Rough figures, taken from calculations and perturbed at random

With approximate HSE06, we obtain for the 1NN complex of a single Al atom replacing Hf with N at a site normally held by O in ferroelectric orthorhombic HfO2 (remark: Al_Hf–N_O(+4) has rearranged away from the named sites; the host may rearrange around N_O(+5); N_O(+5) may not be converged) a binding energy (positive if they attract) (Al_Hf(-1) + N_O(+5) → Al_Hf–N_O(+4)) of 2.96 eV.
With approximate HSE06, we obtain for Hf on Zr's site next to Hf on Zr's site in monoclinic ZrO2 a binding energy associated with Hf_Zr(0) + Hf_Zr(0) → Hf_Zr–Hf_Zr(0) of -0.12 eV.
Calculations on the nearest-neighbour configuration of C substituting for O and C at a site normally held by O in Hf0.5Zr0.5O2 in hafnia's polar orthorhombic form, with Hf and Zr in alternate (001) planes with approximate HSE06 (remark: a level of C_O–C_O may be missing) yield a binding energy (positive if they attract) (C_O(+2) + C_O(+2) → C_O–C_O(+4)) of 3.94 eV.
With approximate HSE06, we obtain for a vacancy on the Si site beside Zr replacing a Si atom in α-quartz SiO2 (remark: Zr_Si–v_Si can rearrange into a lower defect) an association energy for Zr_Si(0) + v_Si(-1) → Zr_Si–v_Si(-1) of 4.05 eV.
Calculations on one Cl atom in place of a host O atom directly beside C substituting for O in α-Al2O3 with approximate HSE06 yield a binding energy (attraction positive) for C_O(-1) + Cl_O(+1) → C_O–Cl_O(0) of 0.49 eV.
With approximate HSE06, we obtain for P substituting for Si directly beside an interstitial H atom in 3C-SiC (space group F-43m) a charge-conserving binding energy for P_Si(+1) + H_i(+1) → P_Si–H_i(+2) of -0.24 eV.
With approximate HSE06, we obtain for a nearest-neighbor pair of P at a Si site and B on the Si site in silicon a binding energy (Fermi level at mid-gap) of 0.34 eV.
With approximate HSE06, we obtain for Ca on Ga's site next to P on N's site in wurtzite GaN (space group P63mc) (remark: Ca_Ga–P_N can rearrange into a lower defect) an energy lowering upon pairing, Ca_Ga(0) + P_N(0) → Ca_Ga–P_N(0) of -0.32 eV.